Properties predicted by machine learning (not simulated directly).

With ML-r2SCAN with HSE06 band edges, we obtain for a vacancy on the Al sublattice in InAl3O6 (P-1, #2) (defect formation energy minimized over growth conditions) (remark: further charges may be stable) a formation energy with Fermi level in mid gap of 4.7 eV.
With ML-r2SCAN, we obtain for Sr2SeF2 (P-3m1, #164) an electronic permittivity by r2SCAN of 3.4.
Calculations on the a-Ba0.6La0.4O1.2/SiGe interface with ML-r2SCAN with hybrid band edges (remark: a learned potential made the glass; this method failed a lab check) yield an electron barrier of 1.4 eV.
With ML-r2SCAN+rVV10, we obtain for the (10-11) facet of Zn4(BH4)Br7 (P3m1, #156) a surface energy of 0.2 J/m2.
Calculations on the a-B0.9Ga0.1O1.5/GaN interface with ML-r2SCAN with hybrid band edges (remark: a learned potential made the glass; this method failed a lab check) yield an electron barrier of 4.2 eV.
Calculations on La24YIn7O48 (Cm, #8) with ML-r2SCANh yield a predicted band gap of 4.2 eV.
Calculations on B14C12N13 (P-3, #147) with ML-HSE06 yield a predicted band gap of 0.3 eV.
Calculations on Na3La2YSe6 (C2/m) with ML-r2SCAN+rVV10 yield a mean electron effective mass of 0.6 m_e.
With ML-r2SCAN, we obtain for ScHf2Pd8 (P-1, #2) a plasma frequency of 3.6 eV.
Calculations on orthorhombic SrSnO3 (001) contacted by trigonal Ni2In3 (01-11) with ML-r2SCAN+rVV10 with HSE06 band edges (remark: this method failed a lab check) yield an electron barrier of 0.3 eV.
Calculations on KNa2AuO2 (Pnnm, #58) with ML-r2SCAN yield a hole mass of 11 m_e.
Calculations on CeSi3 (Pm-3m, #221) with ML-r2SCAN yield a plasma frequency of 5.5 eV.